Machine-learning estimates, not calculations

Crystal; Method; Remark; Work of separation [J/m²]
tetragonal copper aluminum disulfide (110)/cubic perovskite rubidium calcium fluoride (110); ML-predicted r²SCAN+rVV10; -; 1
tetragonal chromium dioxide (110)/body-centered cubic vanadium(100); ML-predicted r²SCAN+rVV10; -; 5.24
cubic LaPt2(110)/tetragonal titanium diantimonide (101); ML-predicted r²SCAN+rVV10; -; 2.35
rhombohedral bismuth(01-12)/B1 lutetium nitride (100); ML-predicted r²SCAN+rVV10; this method failed a lab check: work of separation; 0.88
hexagonal CaIn2P2(10-10)/orthorhombic barium zinc fluoride (010); ML-predicted r²SCAN+rVV10; -; 0.44
Fd-3m ZnRh2O4(111) on Pnma SrZnO2(001); ML-predicted r²SCAN+rVV10; -; 1.62
fcc copper(110)/triclinic HZO(001) [baddeleyite (001)]; ML-predicted r²SCAN+rVV10; this method failed a lab check: work of separation; 1.32
tetragonal Ir3Si(101)/zinc-blende silver iodide (111)B; ML-predicted r²SCAN+rVV10; this method failed a lab check: work of separation; 1.3
fcc copper(100)/cubic perovskite rubidium germanium iodide (100); ML-predicted r²SCAN+rVV10; this method failed a lab check: work of separation; 0.83
cubic HoTl(110)/cubic zirconium dodecaboride (110); ML-predicted r²SCAN+rVV10; -; 3.17
orthorhombic Fe3Al2Si4(021)/rhombohedral molybdenum diboride (10-11); ML-predicted r²SCAN+rVV10; -; 4.4
tetragonal MnPd(110)/orthorhombic Y4C5(100); ML-predicted r²SCAN+rVV10; -; 1.85
Li(110) on Nb2C(01−12) (anti-CdI2 structure); ML-predicted r²SCAN+rVV10; this method has passed no lab check, and failed one on pairs that react; 1.96
F-43m LiAlSi(110) on F-43m ZnSe(110); ML-predicted r²SCAN+rVV10; -; 1.58
trigonal AgScSe2(10-10)/hafnium oxide (001) (Pbca); ML-predicted r²SCAN+rVV10; -; 1.2
Fm-3m PbSe(110) on I-42d AgAlTe2(110); ML-predicted r²SCAN+rVV10; -; 0.81